Properties predicted by machine learning for possibly hypothetical materials (not calculations).

Sn(NbO4)F (Pnma); ML-r2SCAN; K_0 109 GPa
In2Fe6NiBAu (I4/mmm); ML-r2SCAN; K_0 136 GPa
Ca2Ga4CoPd2Au (P4mm); ML-r2SCAN; K_0 88 GPa
Ba3ScFe5O14 (P-3m1); ML-r2SCAN+U; K_0 144 GPa
ScMg2Pt9 (P4/mmm); ML-r2SCAN; K_0 210 GPa
MnGaBiNO6 (C2); ML-r2SCAN+U; K_0 76 GPa
MnRb2HfO4 (Amm2); ML-r2SCAN; K_0 58 GPa
lead manganese tungstate (Fmm2); ML-r2SCAN+rVV10; K_0 95 GPa